Machine-learning estimates, not calculations

* P4/mmm TiAl(101) on Pnma GdGaO3(001): ML-estimated r²SCAN+rVV10 (remark: this method failed a lab check: work of separation) work of separation (WoS) 2.29 J m-2
* SiC2N4(100) (Pn-3m) with an OsSi(100) (P213) overlayer: ML-estimated r²SCAN+rVV10 work of separation (WoS) 2.12 J m-2
* AgLaOS(102) (P4/nmm) with a BiSe2(100) (C2/m) overlayer: ML-estimated r²SCAN+rVV10 work of separation (WoS) 0.77 J m-2
* Pa-3 PdAs2(100) on R-3m Y2C(0001): ML-estimated r²SCAN+rVV10 work of separation (WoS) 2.99 J m-2